However they are worded, all statements below give machine-learned estimates of the named method's results, not calculations or measurements. Some random noise has been added.

[ML-r2SCAN] The segregation energy per atom (most stable interface position minus a position inside the semiconductor) for the Cd/Si(110) heterointerface hosting an extra Ni atom between lattice sites (remark: an idealized interface) is about -0.67 eV.
Modelling a single Ta interstitial at the buried interface of Ir-covered Si(001) (remark: an idealized interface) with ML-r2SCAN, one finds that the bulk-to-interface transfer energy (dopant energy at the best interface site minus that in the semiconductor) is -1.9 eV.
ML-r2SCAN predicts the interfacial dopant segregation energy for the Rh3Se8/Si(001) heterointerface hosting one N atom in place of a host Si atom (remark: an idealized interface) to be -3.0 eV.
Density functional theory with ML-r2SCAN puts the minimum segregation energy (interface minus semiconductor interior, at the most favourable site) for C at an interstitial site at the boundary between Si(001) and a film of V2B3 (remark: an idealized interface) at -3.2 eV.
For a system consisting of an extra S atom between lattice sites at the interface between Y2C (relaxed from COD 1531888) and Si(001) (remark: an idealized interface), the ML-r2SCAN segregation energy per atom (most stable interface position minus a position inside the semiconductor) is -3.2 eV.
The short answer is that the ML-HSE06 pair binding energy (neutral charge states, negative if unbound) for monolayer MoSe2 with F substituting for Se sitting right next to one F atom in place of a host Se atom is about 1.3 eV.
The bulk-to-interface transfer energy (dopant energy at the best interface site minus that in the semiconductor) that ML-r2SCAN assigns to an interface between Ru and SiGe(001) containing N occupying one Si site (remark: an idealized interface) is -1.5 eV.
Applied to one Zn atom in an interstitial position sitting between the amorphous Y0.6B0.4O1.5 film and the Si(001) surface (remark: an idealized interface; a learned potential made the glass), ML-r2SCAN gives the solute segregation energy (energy with the dopant at its preferred interface site less that with it in the semiconductor) as -0.9 eV.
Checked the ML-HSE06 pair binding energy for an interstitial Ta atom and a single Cu atom replacing Si in adjacent positions in the SiGe, ordered as zinc blende (the real alloy is random) lattice (remark: all defects neutral) and got 2.21 eV.
Going by ML-HSE06, the defect-pair binding energy for the 1NN complex of one Se atom in place of a host O atom with one Bi atom in place of a host O atom in Hf0.5Zr0.5O2 in hafnia's polar orthorhombic form, with Hf and Zr in alternate (001) planes (remark: all defects neutral) should be about 1.42 eV.
Checked the ML-HSE06 pairing energy (isolated neutral defects minus neutral pair, positive if bound) for a defect pair in Si (Fd-3m) with one Nb atom in place of a host Si atom next to the F_i defect and got about 2.1 eV.
Within ML-r2SCAN, the solute segregation energy (energy with the dopant at its preferred interface site less that with it in the semiconductor) for a single Zn atom replacing Si at the buried interface of Cr3Si-covered SiGe(110) (remark: an idealized interface) comes to -1.1 eV.
Note on the Ru interstitial added to a dopant-vacancy complex of composition Sn4V in silicon (remark: all defects neutral): binding energy of the added interstitial with ML-HSE06 is 2.03 eV.
